Values estimated by a neural network (not first-principles results).

orthorhombic CaMg2Si (Cmcm) | ML-DFT-r2SCAN | largest intraband plasma frequency: 3.37 eV
rhombohedral SrY3Zn8 (R3m) | ML-DFT-r2SCAN | largest intraband plasma frequency: 3.76 eV